Crystal; Space group; Functional; Elastic constant (C12) [GPa]
monoclinic N2VCr8; C2/m, monoclinic; ML-DFT-r2SCAN; 49
tetragonal MgZn6Si2; P4/mmm, tetragonal; ML-DFT-r2SCAN; 54
C2H7N4O5AsZn; P21/c; ML-r2SCAN+rVV10; 24
trigonal Ag3S; P-31m, trigonal; ML-r2SCAN+rVV10; 68
trigonal hafnium molybdate (HfMo2O8); P-3m1, trigonal; ML-DFT-r2SCAN; 34
orthorhombic RbOsS4; Cmcm, orthorhombic; ML-DFT-r2SCAN; 14
orthorhombic SrRhGa2Sn; Imm2, orthorhombic; ML-DFT-r2SCAN; 42
cubic HfTa3B4; Pm-3m, cubic; ML-DFT-r2SCAN; 141
Sr2Ru2O5; Pbam; ML-r2SCAN+U; 104
tetragonal Al5Ga2Sn6F33; I-42m, tetragonal; ML-r2SCAN+rVV10; 31
tetragonal ScRu4SnGa2; P4/mmm, tetragonal; ML-DFT-r2SCAN; 129
tetragonal Ti5Si3Rh4W; P4/mbm, tetragonal; ML-DFT-r2SCAN; 156
CaIr2Al9; P6/mmm; ML-DFT-r2SCAN; 75
cubic Ca2Zn2IrPt2Rh4; F-43m, cubic; ML-DFT-r2SCAN; 127
orthorhombic BaRhAg2; Amm2, orthorhombic; ML-DFT-r2SCAN; 47
BaFe2(P2O7)Cl2; Pmmn; ML-r2SCAN+U; 49
tetragonal TaZn2Ga2FeNi6; P4/mmm, tetragonal; ML-DFT-r2SCAN; 96
YbLaMg2In2; P-3m1; ML-DFT-r2SCAN; 26
BaSr2Po3; P-3m1; ML-DFT-r2SCAN; 14
tetragonal strontium digallide (SrGa2); P4/mmm, tetragonal; ML-DFT-r2SCAN; 22
CaNbSi; P-6m2; ML-DFT-r2SCAN; 70
BaCa2Al9; R-3m; ML-DFT-r2SCAN; 36
hexagonal Ti6SiAs2; P-62m, hexagonal; ML-DFT-r2SCAN; 101
monoclinic In2GaH12C12O12; C2, monoclinic; ML-DFT-r2SCAN; 20
tetragonal CaAg2ZrS4; I-42m, tetragonal; ML-DFT-r2SCAN; 50
tetragonal Tm2Pd3Pt3; I4mm, tetragonal; ML-DFT-r2SCAN; 133
triclinic Ca3Hf7GeP; P1, triclinic; ML-DFT-r2SCAN; 42
monoclinic Y3Au2Ga4; C2/m, monoclinic; ML-DFT-r2SCAN; 65
cubic Co2MgGe; Fm-3m, cubic; ML-DFT-r2SCAN; 86
triclinic K6CuSi2O8; P-1, triclinic; ML-DFT-r2SCAN; 28
tetragonal BaNi2As2; I4/mmm, tetragonal; ML-DFT-r2SCAN; 25
Ce2In3Ga3; Pmn21; ML-DFT-r2SCAN; 35